Estimates, from a fitted model

# ML-estimated bandgap [eV]; ML-estimated formation enthalpy [eV/atom]; ML-estimated Debye characteristic temperature [kelvins]
BiLaOSTe, 0.38 -1.8 195
Sb2Te1.18S1.82, 0.80 -0.23 185
Cu0.75Ag0.2In0.9Pd0.1Te2, 0.9 -0.31 183
Rb2Hf2Cu4S7, 2.1 -1.2 225
TlCr5Te8, 0.18 -0.39 189
LiSe2Tb, 2.6 -1.9 245
Pr0.98Bi1.02Ru2O6.94, 0.24 -1.8 396
rhombohedral Sn0.98Ge0.02Te [R3m], 0.32 -0.33 192
CdCl4K2, 5.1 -1.9 197
Mo0.49W0.51S2, 2.0 -0.9 282
Cu6P0.99N0.01S5Cl, 2.2 -0.38 282
Cd3Na2Se4, 2.1 -0.9 188
Ba3Cr2N6, 1.0 -0.9 316
Tl3.97K0.03PbS3, 0.9 -0.38 124
orthorhombic NbO5V [Pnma], 2.6 -2.6 425
Ge0.9025Si0.0475Se, 1.3 -0.28 215